{"compound": "Se-S-As glass (32 at.% S and 19 at.% As, balance Se)", "method": "ML-r2SCAN+rVV10", "remark": "a learned potential made the glass", "energy of formation ΔEf [eV atom⁻¹]": 0.0}
{"compound": "Pd(111) deposited on diamond-type C(111)", "method": "ML-r2SCAN+rVV10 with HSE06 band edges", "electron Schottky barrier [eV]": 3.9}
{"compound": "monoclinic HfInAg3O5", "space_group": "C2/m, No. 12", "method": "ML-HSE", "optical permittivity ε_opt": 4.6}
{"compound": "rhombohedral In3Pd2Ti2", "space_group": "R-3m, No. 166", "method": "ML-r²SCAN", "bulk modulus K [GPa]": 111}
{"compound": "monoclinic Cu3Fe8ZrSi2Ge", "space_group": "P21/m, No. 11", "method": "ML-r²SCAN", "modulus of rigidity [GPa]": 72}
{"compound": "HfRu(100) [Pm-3m]/CaSb2O6(10-11) [P-31m] contact", "method": "ML-r2SCAN+rVV10 with HSE06 band edges", "remark": "this method failed a lab check", "electron Schottky barrier [eV]": 0.2}
{"compound": "tetragonal RaAg2GeSe4", "space_group": "I-4, No. 82", "system": "neutral Ag vacancy defect, Ag-rich regime", "method": "ML-r²SCAN", "E_f [eV]": 0.2}
{"compound": "orthorhombic ordered Y2Se1.5S1.5", "space_group": "Immm, No. 71", "method": "ML-optB86b-vdW", "estimated bandgap energy [eV]": 1.4}
{"compound": "monoclinic LuSc2LiSi2O8F2", "space_group": "P21, No. 4", "method": "ML-r2SCAN, quasi-harmonic to first order", "αV/3 at room temperature (r2SCAN) [10⁻⁶/K]": 8}
{"compound": "trigonal Cu2Ni2Sr3As4", "space_group": "P-3m1, No. 164", "method": "ML-HSE", "estimated bandgap energy [eV]": 0.0}
{"compound": "TlCo4O12", "space_group": "Im-3m", "method": "ML-r²SCAN", "bulk modulus K [GPa]": 171}
{"compound": "Se-In-As glass (13 at.% In and 9 at.% As, balance Se)", "method": "ML-r2SCAN+rVV10", "remark": "a learned potential made the glass", "density [g/cc]": 4.7}
{"compound": "Sc3In/O-terminated diamond(001) Schottky junction", "method": "ML-r²SCAN", "interface energy E_int [J/m²]": -6.8}
{"compound": "(111)-oriented cubic BiY3S6 surface", "space_group": "Ia-3, No. 206", "system": "from the bulk band edges", "method": "ML-HSE", "valence band maximum below the vacuum level [eV]": 6.1}
{"compound": "β-Al0.75In0.25GaO3/β-Al0.5Ga1.5O3 on β-Al0.75Ga1.25O3(010)", "method": "an ML model of a dielectric-dependent hybrid + SOC", "remark": "this method failed a lab check", "conduction band offset of β-Al0.5Ga1.5O3 with respect to β-Al0.75In0.25GaO3 [eV]": 0.0}
{"compound": "rhombohedral Al10C3N6", "space_group": "R3m, No. 160", "system": "Ge atom occupying a C lattice site", "method": "ML-DD-RSH-CAM", "remark": "further charges may be stable", "ε(1+/0) − Ev [eV]": 0.6}
{"compound": "single-layer PdSe2/Ir(111) interface", "method": "ML-r2SCAN+rVV10 with HSE06 band edges", "remark": "this method failed a lab check", "electron Schottky barrier [eV]": 1.1}
{"compound": "(20-1)-oriented monoclinic VS2Cl2 surface", "space_group": "C2/m, No. 12", "method": "ML-r2SCAN+D4", "surface energy per unit area [J/m²]": 0.1}
{"compound": "monoclinic MoEuO4Cl", "space_group": "P21/c, No. 14", "method": "ML-r²SCAN", "me* [m_e]": 24}
{"compound": "monoclinic ScY7O12", "space_group": "C2/c, No. 15", "method": "ML-GW (G0W0@r2SCAN)", "estimated bandgap energy [eV]": 6.3}
{"compound": "(110)-oriented cubic GaFe3 surface", "space_group": "Fm-3m, No. 225", "method": "ML-r²SCAN", "vacuum work function [eV]": 4.7}
{"compound": "a-Ta0.6Mg0.4O1.9/GaP interface", "method": "ML-r2SCAN with hybrid band edges", "remark": "a learned potential made the glass; this method failed a lab check", "electron injection barrier [eV]": 1.1}
{"compound": "silicon yttrium oxide glass (Y/(Si+Y) = 0.45)", "method": "an ML model of a learned potential", "density [g/cc]": 3.7}
{"compound": "trigonal IrPdPoO6", "space_group": "P-31c, No. 163", "system": "neutral Pd vacancy defect, Pd-rich regime", "method": "ML-r²SCAN", "E_f [eV]": 2.7}